Formula & Theory & Remark & eWF [eV] \\
\hline
BaSc on an a-Al₂O₃ substrate, interfacial oxygen 7 nm⁻² & ML-r2SCAN & a learned potential made the glass; this method failed a lab check & 3.1 \\